Surrogate-model predictions

compound	space group	case	functional	remark	result
bromellite (BeO)	-	nearest-neighbor pair of a Be interstitial and a Fe_Be substitution	ML-predicted HSE06	-	binding energy associated with Fe_Be(-2) + Be_i(-2) → Fe_Be–Be_i(-4) 0.18 eV
wurtzite GaN	-	complex of indium at a gallium site and a K_Ga substitution	ML-predicted HSE06	-	defect-pair binding energy for In_Ga(0) + K_Ga(0) → In_Ga–K_Ga(0) 0.07 eV
zinc-blende GaSb	-	1NN complex of La occupying one Ga site with Sr occupying one Ga site	surrogate HSE06	shallow levels aren't counted	CBM-referenced depth of ε(0/-1) 0.67 eV
ZrO2	P21/c	interstitial Fe in the +2 charge state, monoclinic	surrogate r2SCAN	-	migration enthalpy 3.1 eV